At the ML-r2SCAN level, Y₄AlS₃ in Pm-3m, No. 221 shows a resistivity at 300 K of 26.9 μΩ cm.
At the ML-r2SCAN level, a crystalline Ru₃Rh gate electrode on a-Al₂O₃ (remark: a learned potential made the glass; this method failed a lab check) shows an effective work function of 4.90 eV.